Estimates, from a fitted model

compound | ML-estimated band-gap energy [eV]
Br₃Cl₃PrRb₃ | 5.44
Sr₁.₉Ca₀.₁FeMoO₆ | 0.53
C₂O₇Tb₂ | 6.13
As₂BaCuSe₇ | 1.41
gold triiodide (AuI₃) | 1.00
O₄SbTm | 4.24
NaInSe₁.₄₄S₀.₅₆ [R3̄m] | 2.58
CuGa0.1In0.9Se2 | 1.06
GeN₂O₂Tm₂ | 3.51
C₂CaO₇Pd | 2.41
HoO₇Rb₃Se₂ [P6₃/mcm] | 4.91